Values estimated by a neural network (not simulated directly):

Q: What does ML-r2SCAN+U give for CoNiMg14O16 (Pmmm, orthorhombic)?
A: The hole effective mass m_p* is 8.4 m_e.

Task: estimate the ML-r²SCAN result for Sr2Pd5Si4 (Cmce).
Answer: shear modulus μ 43.9 GPa

Q: What does ML-r²SCAN give for Ti3Sr2Ba3O13 (P3m1, trigonal)?
A: The estimated electronic band gap is 2.41 eV.

Q: What does ML-r2SCAN+rVV10 with HSE06 band edges give for the Au (001)/AlF3 (10−10) interface?
A: The electron injection barrier is 2.76 eV.

Q: What does ML-HSE06 give for C11H11ClN2O (P2_1, monoclinic)?
A: The estimated electronic band gap is 4.10 eV.

Task: estimate the ML-r2SCAN with HSE06 band edges result for a N-on-Ga antisite defect (N_Ga) in SmGa3N4 (Cm, monoclinic) (remark: further charges may be stable; 4f levels left out).
Answer: (+1/0) charge transition level above the VBM 1.34 eV

Task: estimate the ML-r²SCAN result for CdMgSi (Pnma, orthorhombic).
Answer: plasma energy 2.96 eV

Q: What does ML-r²SCAN give for the (11-1) surface of SeS (C2)?
A: The ionization potential (IP) is 5.55 eV.